# Estimates from a network trained on simulations for materials that may not exist

Calculations on a pair of Nb_Ni and Ni_Nb antisite defects in triple perovskite barium nickel niobate (charge: 0) with ML-r²SCAN yield a formation energy of a close antisite pair of 1.33 eV.
With ML-r²SCAN, we obtain for a pair of C_Pt and Pt_C antisite defects in monoclinic Cr3PtC2 in P2/m (charge: 0) a formation energy of a close antisite pair of 3.26 eV.